Estimated by a model fitted to DFT

We ran ML-HSE06 on Ag on Si's site next to P on Si's site in alpha-quartz SiO2 in P3221 (remark: shallow levels aren't counted) and found that its E_C − ε(+1/0) is 6.82 eV.
We ran ML-estimated HSE06 on Sn occupying one Al site as a nearest neighbour of Sn on the Al sublattice in α-Al2O3 (remark: shallow levels aren't counted) and found that its ε(+2/0) − E_V is 5.11 eV.
We ran estimated r2SCAN on the -1 state of Cu_int in BN in P63/mmc (hexagonal) and found that its diffusion barrier is 0.12 eV.
We ran ML-predicted HSE06 on substitutional Au on the C site directly beside substitutional B on the C site in 4H-SiC and found that its binding energy (Fermi level at the valence band's top) is 1.01 eV.
When the nearest-neighbour pair of a single Ga atom replacing Al and Cl at an interstitial site in wurtzite AlN in P63mc is calculated with surrogate HSE06 (remark: shallow levels aren't counted), the 0/-1 level, VBM-referenced is 3.21 eV.
We ran estimated HSE06 on the Nb_Be-Sc_Be complex in α-BeO and found that its binding energy of the complex formed via Nb_Be(-1) + Sc_Be(-1) → Nb_Be–Sc_Be(-2) is 1.86 eV.
We ran surrogate HSE06 on Si replacing a Sn atom paired with a Mn_i interstitial in rutile SnO2 (remark: shallow levels aren't counted) and found that its transition level below conduction band (+3/+2) is 1.41 eV.
When the C_i-F_i pair in zinc-blende InP is calculated with estimated HSE06 (remark: shallow levels aren't counted), the depth of the 0/-1 level below the CBM is 0.3 eV.